Estimated by a model fitted to DFT

[ML-estimated r²SCAN+rVV10] fcc Ag(100)/hexagonal SrCuAs(0001) stack (remark: this method failed a lab check: work of separation): work of separation W_sep = 0.9 J m⁻²